Surrogate-model predictions

Formula	Method	Remark	Result
Pm-3n Nb3Te(111) deposited on P-3m1 Co2AlSi2(0001)	ML-predicted r2SCAN+rVV10	-	interface separation energy 3.74 J m-2
P-3m1 CaZn2P2(0001) deposited on I-42d CuInS2(110)	ML-predicted r2SCAN+rVV10	-	interface separation energy 0.63 J m-2
Pnma ZrPtGe(001) deposited on F-43m AlAs(111)A	ML-predicted r2SCAN+rVV10	this method failed a lab check: work of separation	interface separation energy 2.14 J m-2
Im-3m Ta(110) deposited on Fd-3m LuIr2(111)	ML-predicted r2SCAN+rVV10	-	interface separation energy 5.45 J m-2
Ce(111) on ZrN(110) (rock salt structure)	ML-predicted r2SCAN+rVV10	this method has passed no lab check, and failed one on pairs that react	work of interfacial separation per unit area 3.3 J m-2
Li(110) on Hf-ended HfB2(0001) (aluminium diboride structure)	ML-predicted r2SCAN+rVV10	this method has passed no lab check, and failed one on pairs that react	work of interfacial separation per unit area 2.17 J m-2
R-3m KSmS2(10-14) on Fd-3m ZnGa2O4(100)	ML-predicted r2SCAN+rVV10	-	interface separation energy 1.28 J m-2
Fd-3m Ge(110) deposited on Pnma MoO3(100)	ML-predicted r2SCAN+rVV10	-	interface separation energy 0.7 J m-2